Machine-learning estimates, not calculations

Within estimated HSE06, the Mo_Al-Sn_Al pair in alpha-Al2O3 (R-3c) (remark: shallow levels aren't counted) is found to have a (0/-1) level measured from the valence band maximum of 5.7 eV.
Interstitially diffusing Co, q = +1 in YF3 (Pnma) (orthorhombic) was studied in ML-predicted HSE06, where its migration enthalpy equals 1.34 eV.
Within surrogate HSE06, Nb on Cd's site next to Zr on Cd's site in zinc-blende CdTe (F-43m) is found to have a binding energy of the complex formed via Nb_Cd(0) + Zr_Cd(+2) → Nb_Cd–Zr_Cd(+2) of 0.12 eV.
Within estimated HSE06, Ge on B's site next to Y on B's site in hexagonal BN (remark: shallow levels aren't counted) is found to have an energy of the 0/-1 transition below the conduction band bottom of 2.18 eV.